## rhombohedral BSbTe (R-3m, #166)
ML-r²SCAN+rVV10 results
real relative permittivity (n² − k²) at 633 nm: 7.2